Crystal	Space group	Theory	Remark	Result
Sc2RhPd5	P32	ML-r2SCAN	-	compression modulus 163 GPa
Pd(001)–MgGa2O4(001) interface	-	ML-r2SCAN+rVV10	this method failed a lab check	work of separation 1.15 J/m²